Surrogate-model predictions

Within estimated HSE06, the Li_Ga-N_i pair in wurtzite GaN (P63mc) is found to have a binding energy with pair and constituents neutral of 4.07 eV.

The first-neighbour pair formed by substitutional Sb on the Ti site and Si at a site normally held by Ti in rutile TiO2 (P42/mnm) was studied in ML-HSE06 (remark: shallow levels aren't counted), where its +2/+1 ionization level above the VBM equals 0.28 eV.

Within ML-estimated HSE06, the first-neighbour pair formed by one K atom in an interstitial position and a single N interstitial in c-Si is found to have a binding energy (positive if they attract) (K_i(+1) + N_i(+1) → K_i–N_i(+2)) of 0.27 eV.

Within estimated HSE06, the Nb_In-V_Zn pair in InGaZnO4 (P2/m) (an ordered alloy) is found to have a binding energy when E_F lies at the valence band's top of -0.5 eV.